Compound & Symmetry & Method & Interband contribution to ε$_2$ at 1.25 eV \\
\hline
K12Ag14H18Ir3Pt10 & P-6 & ML-r2SCAN+rVV10 & 11.0 \\